{"compound": "KHoS2 (10-14) on top of SiC (100) [F-43m]", "method": "ML-r²SCAN+rVV10 with HSE06 band edges", "remark": "4f levels left out", "valence offset (film less substrate) [eV]": -0.97}
{"compound": "PbF4 (001) on top of BaNiF6 (10-10)", "method": "ML-r²SCAN+rVV10 with HSE06 band edges", "valence offset (film less substrate) [eV]": -0.65}
{"compound": "Sb2Te2Se (0001) on top of BaSnO3 (100)", "method": "ML-r²SCAN+rVV10 with HSE06 band edges", "valence offset (film less substrate) [eV]": 1.66}
{"compound": "I-42d CuInS2(101) on P3221 SiO2(10-11), fit 2", "method": "ML-r²SCAN+rVV10 with HSE06 band edges", "valence offset (film less substrate) [eV]": 3.74}
{"compound": "CaZn2As2 (0001) on top of hexagonal CdS (0001)A", "method": "ML-r²SCAN+rVV10 with HSE06 band edges", "valence offset (film less substrate) [eV]": 1.50}
{"compound": "La2Si2O7 (011) on top of Ba2ZnAs2 (110)", "method": "ML-r²SCAN+rVV10 with HSE06 band edges", "valence offset (film less substrate) [eV]": -3.96}
{"compound": "SrSnO3 (001) on top of Gd3BiO3 (100)", "method": "ML-r²SCAN+rVV10 with HSE06 band edges", "remark": "4f levels left out", "valence offset (film less substrate) [eV]": -4.24}
{"compound": "Na2S (111) on top of rhombohedral BaTiO3 (11-20)", "method": "ML-r²SCAN+rVV10 with HSE06 band edges", "valence offset (film less substrate) [eV]": 1.78}
{"compound": "Bi2TeO6 (110) on top of AlN (10-10)", "method": "ML-r²SCAN+rVV10 with HSE06 band edges", "valence offset (film less substrate) [eV]": -0.44}
{"compound": "RuS2 (100) on top of GaP (110)", "method": "ML-r²SCAN+rVV10 with HSE06 band edges", "valence offset (film less substrate) [eV]": -0.67}
{"compound": "Sn2S3 (001) on top of cubic LaAlO3 (110)", "method": "ML-r²SCAN+rVV10 with HSE06 band edges", "valence offset (film less substrate) [eV]": 2.23}
{"compound": "Ba3P2O8 (0001) on top of As2Se3 (010)", "method": "ML-r²SCAN+rVV10 with HSE06 band edges", "valence offset (film less substrate) [eV]": -0.25}
{"compound": "CuGaS2 (110) on top of tetragonal BaTiO3 (100)", "method": "ML-r²SCAN+rVV10 with HSE06 band edges", "valence offset (film less substrate) [eV]": 2.00}
{"compound": "hexagonal CuI (10-10) on top of La2SiO5 (10-1)", "method": "ML-r²SCAN+rVV10 with HSE06 band edges", "valence offset (film less substrate) [eV]": 2.30}
{"compound": "Pnma Sb2Se3(100) on I4/mmm KAgO(101)", "method": "ML-r²SCAN+rVV10 with HSE06 band edges", "valence offset (film less substrate) [eV]": -0.15}
{"compound": "Fm-3m RbBr(100) on F-43m BN(110)", "method": "ML-r²SCAN+rVV10 with HSE06 band edges", "valence offset (film less substrate) [eV]": 1.07}
{"compound": "cubic GeTe (100) on top of Cu2ZnGeTe4 (001)", "method": "ML-r²SCAN+rVV10 with HSE06 band edges", "valence offset (film less substrate) [eV]": 0.41}
{"compound": "TbNiSb (100) on top of CuCrO2 (1-102)", "method": "ML-r²SCAN+rVV10 with HSE06 band edges", "remark": "4f levels left out", "valence offset (film less substrate) [eV]": 1.74}
{"compound": "BaCu2Se2 (001) on top of PbTi3O7 (001)", "method": "ML-r²SCAN+rVV10 with HSE06 band edges", "valence offset (film less substrate) [eV]": 2.14}
{"compound": "CuGaTe2 (110) on top of TiO2 (100) [P4_2/mnm]", "method": "ML-r²SCAN+rVV10 with HSE06 band edges", "valence offset (film less substrate) [eV]": 2.85}
{"compound": "AlN (10-10) on top of ZnSe (100)", "method": "ML-r²SCAN+rVV10 with HSE06 band edges", "valence offset (film less substrate) [eV]": -1.34}
{"compound": "CaMg2Sb2 (0001) on top of tetragonal HfO2 (100)", "method": "ML-r²SCAN+rVV10 with HSE06 band edges", "valence offset (film less substrate) [eV]": 4.30}
{"compound": "Ca3SnO (110) on top of Si (100)", "method": "ML-r²SCAN+rVV10 with HSE06 band edges", "valence offset (film less substrate) [eV]": 0.81}
{"compound": "ZnTe (110) on top of Li2Te (111)", "method": "ML-r²SCAN+rVV10 with HSE06 band edges", "valence offset (film less substrate) [eV]": -0.10}